Estimates, from a fitted model

Table. ML-estimated band gap [eV].
NaYTe<sub>4</sub>O<sub>9.95</sub>Br<sub>0.05</sub>: 3.88
Mg0.9Cu0.1F2: 5.67
BaCoSeO: 1.27
Li<sub>1.96</sub>K<sub>0.04</sub>In<sub>2</sub>SiSe<sub>6</sub>: 2.62
GaSb<sub>0.67</sub>P<sub>0.33</sub>: 1.07
BaCu<sub>2</sub>SnTe<sub>4</sub>: 0.85
Zr2Zn3F14: 8.07
K2NaFeI6: 1.86
Mg<sub>0.45</sub>Hg<sub>2.55</sub>P<sub>2</sub>: 0.68
SrZn<sub>3</sub>O<sub>4</sub>: 3.39
tetragonal Ag<sub>2</sub>S<sub>4</sub>SiHg (I-42m, No. 121): 2.10
LiAg<sub>3</sub>TiSe<sub>3.97</sub>S<sub>0.03</sub>: 1.69
Rb<sub>0.9</sub>K<sub>0.1</sub>MnBi: 0.36
Sr<sub>1.88</sub>Ba<sub>0.12</sub>P<sub>2</sub>S<sub>6</sub>: 3.99
Sm<sub>3</sub>SiS<sub>6</sub>Br: 2.73
WS0.1Se1.9 (P63/mmc): 1.63
Sn<sub>2</sub>SbS<sub>1.94</sub>Se<sub>0.06</sub>I<sub>3</sub>: 1.60
CoCI<sub>3</sub>O<sub>11</sub>: 3.06
GeH2Se3: 2.36
PtSe<sub>1.4</sub>S<sub>0.6</sub>: 0.83
La<sub>2</sub>Mn(SO)<sub>2</sub>: 2.06
Li1.75H0.25S: 4.29
FPbSe<sub>3</sub>: 1.57
Se0.005S0.995 (P3121): 2.77
Ca<sub>0.89</sub>Zn<sub>0.11</sub>O: 6.09
Cd<sub>0.99</sub>Ni<sub>0.01</sub>S: 2.47
Cs<sub>2</sub>SeI<sub>6</sub>: 1.30
Sb<sub>0.03</sub>As<sub>0.97</sub>PPd: 0.50
monoclinic AsClH<sub>3</sub>KO<sub>3</sub> (P2<sub>1</sub>/c, No. 14): 5.12
La<sub>2</sub>ZnO<sub>2</sub>Cu<sub>2</sub>Se<sub>2</sub>: 2.23
Cl0.1As0.9F3: 5.99
SrAlSiCl0.7H0.3: 0.85